Properties predicted by machine learning for materials that may not exist

Calculations on CaOs3Au2 in P6/mmm with ML-r²SCAN yield a K/μ of 2.90.